Surrogate-model predictions

compound & theory & remark & ideal work of separation [J/m2] \\
\hline
Pnma YScO3(001) on P-4m2 Ga2AsP(112) [zincblende (110)] & ML-predicted r²SCAN+rVV10 & - & 1.6 \\
L10 NbIr(110)/orthorhombic Rb2P3(111) & ML-predicted r²SCAN+rVV10 & this method failed a lab check: work of separation & 1.9 \\
tetragonal SrNb4O6(001)/orthorhombic RuP2(010) & ML-predicted r²SCAN+rVV10 & this method failed a lab check: work of separation & 1.4 \\
L12 Ni3Si(111)/fcc Au(100) & ML-predicted r²SCAN+rVV10 & - & 3 \\
cubic SrTl(110)/tetragonal BaZrN2(001) & ML-predicted r²SCAN+rVV10 & this method failed a lab check: work of separation & 0.6 \\
hexagonal ScB2(10-11)/marcasite-type OsSb2(110) & ML-predicted r²SCAN+rVV10 & this method failed a lab check: work of separation & 2.3 \\
bcc Na(110)/hexagonal LaGa2(0001) & ML-predicted r²SCAN+rVV10 & - & 1.4 \\
bcc Ta(110)/C40 NbGe2(10-10) & ML-predicted r²SCAN+rVV10 & - & 3.7 \\
Au(001) on AlF3(10−10) (rhombohedral trifluoride structure) & ML-predicted r²SCAN+rVV10 & this method failed a lab check: a work of adhesion's change between two substrates & 0.2 \\
CoSi(001)/Pt(001) interface & ML-predicted r²SCAN+rVV10 & this method has passed no lab check, and failed one on pairs that react & 4.2 \\
Ccce AuSn4(010) on P63/mmc Tm(0001) & ML-predicted r²SCAN+rVV10 & - & 2.7 \\
SiO2(101) (P4_12_12)/rhombohedral B(10-11) & ML-predicted r²SCAN+rVV10 & - & 2.6 \\
cubic BeS(110)/A-type Nd2O3(0001) & ML-predicted r²SCAN+rVV10 & - & 1.1 \\
tetragonal CoSn2(101)/Mn5Si3-type Y5Si3(10-10) & ML-predicted r²SCAN+rVV10 & - & 2.4 \\
Fm-3m Pd(110) on Fd-3m LuIr2(100) & ML-predicted r²SCAN+rVV10 & - & 4.5 \\
cubic LaPd3(111)/cubic YIr2(111) & ML-predicted r²SCAN+rVV10 & - & 2.8 \\
C15 HfMo2(110)/cubic GaN(110) & ML-predicted r²SCAN+rVV10 & this method failed a lab check: work of separation & 3.8 \\
cubic FeRh(100)/tetragonal Cu2WS4(001) & ML-predicted r²SCAN+rVV10 & this method failed a lab check: work of separation & 1.7 \\
hexagonal PtSb(10-10)/hexagonal ZrNi3(10-10) & ML-predicted r²SCAN+rVV10 & - & 3.2 \\
Mg(0001) on B2O3(01−11) (trigonal boria structure) & ML-predicted r²SCAN+rVV10 & this method failed a lab check: a work of adhesion's change between two substrates & 0.3 \\
Ir(001) on HfO2(001) (baddeleyite structure) & ML-predicted r²SCAN+rVV10 & this method failed a lab check: a work of adhesion's change between two substrates & 1.8 \\
cubic Fe(110)/hexagonal LaZn5(11-21) & ML-predicted r²SCAN+rVV10 & - & 3.2 \\
P6/mmm NbAu2(11-20) on P6422 TaSi2(0001) & ML-predicted r²SCAN+rVV10 & - & 3.9 \\
I41/amd Sn(100) on R-3 SbI3(0001) & ML-predicted r²SCAN+rVV10 & this method failed a lab check: work of separation & 0.3 \\